ML-r²SCAN+rVV10 predicts that a-Sc17.4La16.1Zr12.4O12.5N41.7 (remark: a learned potential made the glass) has a ΔE$_{form}$ of -2.19 eV/atom.
ML-r²SCAN+rVV10 predicts that amorphous Au78Si22 oxide (remark: a learned potential made the glass) has a ΔE$_{form}$ of -1.21 eV/atom.